Estimates, from a fitted model

Columns: ML-estimated hardness [GPa]; ML-estimated CTE [ppm/K]; ML-estimated heat conductivity [W m⁻¹ K⁻¹]
Au₀.₆₆Co₀.₃₄: 2.0, 17, 50.1
P5 Pd13: 4.3, 13, 15.0
Co₃.₅₂Mn₀.₄₈: 2.2, 12, 71
In₀.₉Rh₀.₁: 1.2, 22, 22.1
Gd₀.₉₄NY₀.₀₆: 12, 9, 5.8
Nb₀.₉₇Re₀.₀₃: 1.4, 7.3, 39.5
Br4 Ho1 V1: 1.2, 20, 1.28
Ta₀.₉₅Mo₀.₀₅: 2.2, 6.8, 36.6